Surrogate-model predictions

## fcc Cu(110) on TaN(10-11) (P-62m)
estimated r2SCAN+rVV10 results
work of separation: 2.67 J/m²

## I4/mmm In(110) on P212121 Ag2GeO3(001)
estimated r2SCAN+rVV10 results
remark: this method failed a lab check: work of separation
work of separation: 1.86 J/m²

## cubic SrPd2(111) on cubic SrTl(111)
estimated r2SCAN+rVV10 results
work of separation: 1.92 J/m²

## fluorite-type NiSi2(111) on monoclinic Hf2Te(100)
estimated r2SCAN+rVV10 results
work of separation: 2.03 J/m²

## P63/mmc La(0001) on P6/mmm LaCu2(10-10)
estimated r2SCAN+rVV10 results
work of separation: 2.86 J/m²

## hexagonal TaSi2(10-11) on δ-Ni2Si(001)
estimated r2SCAN+rVV10 results
work of separation: 3.65 J/m²

## hexagonal WC(10-11) on orthorhombic CaAg(010)
estimated r2SCAN+rVV10 results
work of separation: 1.85 J/m²

## film of Au(001) on TiSi-terminated Mn5Si3-type Ti5Si3(10−11)
estimated r2SCAN+rVV10 results
remark: this method has passed no lab check, and failed one on pairs that react
work of separation: 3.16 J/m²

## bcc W(111) on CrB-type NiB(010)
estimated r2SCAN+rVV10 results
work of separation: 4.09 J/m²

## cubic V3Ge(110) on cubic PtAl(100)
estimated r2SCAN+rVV10 results
work of separation: 3.97 J/m²

## Amm2 BaTiO3(010) on I41/a SrMoO4(001)
estimated r2SCAN+rVV10 results
work of separation: 0.92 J/m²

## CsCl-type HoHg(110) on cubic Fe(110)
estimated r2SCAN+rVV10 results
work of separation: 3 J/m²

## film of RuAl(110) on matlockite-type LaOCl(001)
estimated r2SCAN+rVV10 results
remark: this method failed a lab check: a work of adhesion's change between two substrates
work of separation: 0.59 J/m²

## Fd-3m Si(110) on P42/mnm MgF2(100)
estimated r2SCAN+rVV10 results
work of separation: 0.46 J/m²

## rhombohedral Pd20Te7(01-12) on double perovskite Ca3WO6(10-1)
estimated r2SCAN+rVV10 results
remark: this method failed a lab check: work of separation
work of separation: 0.96 J/m²

## orthorhombic YGe(001) on tetragonal AuI(001)
estimated r2SCAN+rVV10 results
remark: this method failed a lab check: work of separation
work of separation: 0.71 J/m²